Values estimated by a neural network for possibly hypothetical materials (not calculations).

With ML-HSE06 + SOC, we obtain for the Si/SiGe (Ge content 6.25%) heterojunction (substrate: Ge$_{0.9375}$Sn$_{0.0625}$(110)) (remark: this method failed a lab check) a barrier height for holes going from Si to Si$_{0.9375}$Ge$_{0.0625}$ of 0.0 eV.

Calculations on a (001) slab of monoclinic Sr$_8$GeSn$_2$O$_{14}$ (C2, #5) (from the bulk band edges) with ML-DFT-HSE06 yield an ionisation energy of 4.7 eV.

Calculations on a La$_3$Ir/a-HfSiO$_4$ stack, interfacial oxygen 4.5 nm⁻² with ML-DFT-r2SCAN (remark: a learned potential made the glass) yield an unrelaxed W$_{ad}$ of 2.5 J m-2.

Calculations on the AgTa$_{0.25}$Nb$_{0.75}$O$_3$/KNbO$_3$ heterojunction (substrate: SrSnO$_3$(001)) with an ML model of a dielectric-dependent hybrid + SOC (remark: this method failed a lab check) yield a barrier height for electrons going from AgTa$_{0.25}$Nb$_{0.75}$O$_3$ to KNbO$_3$ of -0.1 eV.